Estimates, from a fitted model

# ML-estimated band gap [electron-volts]; ML-estimated melting point [K]; ML-estimated static dielectric constant
Cs2BaP2S6, 4.11 1100 8.2
Co0.035Ge0.965O2 (P42/mnm), 4.30 1600 14.3
Ge0.7Sn0.3Sb2Te4, 0.38 800 295
Al2Cd7Se3S7, 2.56 1500 9.1
CdS0.14O0.86, 1.97 1500 17.9
Fe0.8Os0.2As2, 0.27 1300 33.5
BeSiP2, 2.02 2000 10.2
Hg2S2SiTe2, 1.65 870 17.3
MnIn2ZnS5, 2.35 1300 12.1
Mn0.01Zn1.99W3O8, 1.74 1600 13.2
ErBrO, 5.59 1700 12.0
Ba2CuMoO6 (Fm-3m), 2.00 1800 23.4
SnSe0.98Te0.02, 0.84 1000 39.1
Zr0.26Ti0.74S3, 1.18 1300 13.5
SrIn0.3Al1.7Te4, 1.84 1300 11.3
Si0.7In0.3Te (Fm-3m), 1.08 810 20.3
LiTcO4, 3.22 720 6.9
BiGe2H5, 2.32 390 10.8
Na0.96Li0.04Hf2PrO6, 5.37 2400 29.2
Ag2ZnSiSe4, 2.36 1100 9.1
Ba2NdInS5, 2.85 1600 16.3
Ba5Ge3O11, 5.00 1800 11.9
Ce4As0.05N1.95S3, 1.41 2100 18.2
Cu2GeSe1.56S1.44 (Imm2), 1.25 990 13.5